## ordered Hf0.5Ti0.5S2 (C2/m)
ML-r2SCAN and r2SCAN+rVV10 results
static dielectric constant κ: 98

## PbCd16Be7O24 (Pm)
ML-r2SCANh results
static dielectric constant κ: 13

## Si2C (P4_32_12)
ML-r2SCANh results
static dielectric constant κ: 15

## Gd2ZrTiO7 (C2/c)
ML-r2SCAN+U, with HSE06's ε∞ results
static dielectric constant κ: 35

## Ba2ScAlS5 (Cmc21)
ML-r2SCAN and r2SCAN+rVV10 results
static dielectric constant κ: 12

## Li3GeBO5 (P2_1/c)
ML-DFT-r2SCAN results
static dielectric constant κ: 6.3

## CaMg4SiNiO8 (P2_1)
ML-r2SCAN+U and HSE06 results
static dielectric constant κ: 10

## Ni3ZnMnO6 (R-3c)
ML-r2SCAN+U and HSE06 results
static dielectric constant κ: 13

## Al2O2(CO3) (P-1)
ML-DFT-r2SCAN results
static dielectric constant κ: 7

## Rb2Hf(IO3)6 (P-1)
ML-DFT-r2SCAN results
static dielectric constant κ: 13

## Zn2SiO4 (I-42m)
ML-r2SCANh results
static dielectric constant κ: 6.5

## Sr2Cu(HTiO3)2(TiO3)2 (P-1)
ML-r2SCAN and HSE06 results
static dielectric constant κ: 18

## Ta2VO7 (C2/c)
ML-r2SCAN+U, with HSE06's ε∞ results
static dielectric constant κ: 40

## Cr3Si2MoO16 (P21/m)
ML-DFT-r2SCAN results
static dielectric constant κ: 9

## Rb6Si2Se3O13 (P-62c)
ML-r2SCAN+U and HSE06 results
static dielectric constant κ: 6.3

## NaTiVS4 (Cm)
ML-r2SCANh results
static dielectric constant κ: 31

## Ca2MgH18C6O18 (Pbca)
ML-DFT-r2SCAN results
static dielectric constant κ: 4.9

## BaGeH2Br2 (Pmna)
ML-r2SCAN and r2SCAN+rVV10 results
static dielectric constant κ: 8

## InVWO7 (P-1)
ML-r2SCAN+U and HSE06 results
static dielectric constant κ: 11

## HfZr3W8O32 (Pmn2_1)
ML-DFT-r2SCAN results
static dielectric constant κ: 9

## GaInO3 (P6_3cm)
ML-r2SCAN, with HSE06's ε∞ results
static dielectric constant κ: 12

## Sr3Cd4Ge2Sb6 (C2)
ML-r2SCAN and r2SCAN+rVV10 results
static dielectric constant κ: 28

## Na2SrMg(PO4)2 (C2)
ML-DFT-r2SCAN results
static dielectric constant κ: 10

## KSrBr3 (Cmcm)
ML-DFT-r2SCAN results
static dielectric constant κ: 7

## NaS3 (Imm2)
ML-r2SCAN and HSE06 results
static dielectric constant κ: 7

## LiCuO2 (C2/m)
ML-DFT-r2SCAN results
static dielectric constant κ: 13

## Rb3TlI4 (R-3m)
ML-r2SCAN and r2SCAN+rVV10 results
static dielectric constant κ: 7

## Li2Mn3WC8N10 (I4/mcm)
ML-DFT-r2SCAN results
static dielectric constant κ: 8

## AsTeS (R3m)
ML-HSE06+D3 results
static dielectric constant κ: 38

## MgAlMoF6 (P-1)
ML-r2SCAN+U and HSE06 results
static dielectric constant κ: 5.2

## Nd3WO6(AsO3) (R3)
ML-DFT-r2SCAN results
static dielectric constant κ: 16

## Ni10H16RuO10 (P-1)
ML-r2SCAN+U+rVV10 and HSE06 results
static dielectric constant κ: 8